Machine-learning estimates, not calculations

Pmmn RuB₂(110) with a Fm3̄m Ca(100) overlayer / surrogate r2SCAN+rVV10 / work of separation (WoS): 2.4 J/m²
R3̄m RbHoS₂(101̄1) with an I4/mmm La₂O₂Te(102) overlayer / surrogate r2SCAN+rVV10 / work of separation (WoS): 0.8 J/m²